Properties predicted by machine learning for known or invented materials

Compound	Symmetry	Case	Functional	Remark	Result
Gd4 In2 O21 W6	R3	-	ML-r²SCAN and HSE06	-	largest longitudinal g 28 mV m/N
H8 O7 S7 Sr1	P3$_{2}$21	-	ML-r²SCAN+rVV10 shifted to the HSE06 gap	-	refractive index at 589 nm (along c) 1.81
Mg2 S2 Se1 Zn1	Cmc2$_{1}$	F-on-S substitution, growth conditions giving the lowest defect formation energy	ML-r²SCAN+rVV10 with HSE06 band edges	further charges may be stable	formation energy with Fermi level at valence band top (charge +1) -0.86 eV
Co4 Cs3 K1 O8	R$\bar{3}$m	-	ML-r²SCAN+U	-	volume 17.8 Å³/atom
B5 C2 Mn1 Ta4 V1	Amm2	-	ML-r2SCAN meta-GGA	-	interband ε2 (2 eV) 24.2
Mn3ZrTa2(PO4)6	P1	-	ML-r²SCAN+U	-	estimated least direct gap 0.79 eV
Tl3AlSe3	P21/m	Se on Al's site, in the growth that favours it most	ML-r²SCAN+rVV10 with HSE06 band edges	further charges may be stable	formation energy with Fermi level at valence band top (charge +1) 1.17 eV
Ga$_{0.0625}$In$_{0.9375}$As/InP, (110) orientation, at the in-plane lattice constant of InP	-	-	ML-HSE06 with spin–orbit coupling	-	estimated first layer's gap 0.355 eV
As12 Co11 Ni9	Cmmm	-	ML-DFT (PBEsol)	-	largest atomic moment 0.46 μB
Cu2 Fe1 Na3 O6	C2/m	at 300 kelvin	ML-r²SCAN+U	-	lattice thermal conductivity (c) 7.0 W/(m K)
Bi1 Cs1 O8 S2	R32	-	ML-r²SCAN with spin–orbit coupling	-	valence spin splitting 3.21 meV
Cs1 F2 I1 K2	P2$_{1}$/m	-	ML-r²SCAN with spin–orbit coupling	-	conduction spin splitting coefficient α 0.0000 eV Å